Estimated by a model fitted to DFT

formula; theory; remark; separation work [J m-2]
Pm-3m Ti3AlN(110) on Fm-3m LiI(110); estimated r2SCAN+rVV10; this method failed a lab check: work of separation; 1.28
cubic LaMg (100) on top of rhombohedral Th3N4 (0001); estimated r2SCAN+rVV10; this method failed a lab check: work of separation; 1.6